Surrogate-model predictions

compound  functional  remark  work of separation [J/m²]
Mo(110) on B-terminated MgB$_2$(10−14) (aluminium diboride structure)  ML-estimated r2SCAN+rVV10  this method has passed no lab check, and failed one on pairs that react  3.4
Ir$_2$Si(010) (Pnma) on Ta$_2$C(0001) (P-3m1)  ML-estimated r2SCAN+rVV10  -  6.1
Ni$_3$Ge(110) (Pm-3m) on TaO$_2$(100) (P4$_2$/mnm)  ML-estimated r2SCAN+rVV10  -  2.1
Y(0001) on TiC(001) (rock salt structure)  ML-estimated r2SCAN+rVV10  this method has passed no lab check, and failed one on pairs that react  2.7
Ge(110) (Fd-3m) on MgAl$_2$C$_2$(0001) (P-3m1)  ML-estimated r2SCAN+rVV10  -  1.2
Nb$_5$N$_6$(0001) (P6$_3$/mcm) on Ta$_2$N(0001) (P-31m)  ML-estimated r2SCAN+rVV10  -  2.9
MnPd(110) (P4/mmm) on InP(111)A (F-43m)  ML-estimated r2SCAN+rVV10  this method failed a lab check: work of separation  2
AgScSe$_2$(0001) (P-3m1) on SrMoO$_4$(112) (I4$_1$/a)  ML-estimated r2SCAN+rVV10  -  0.5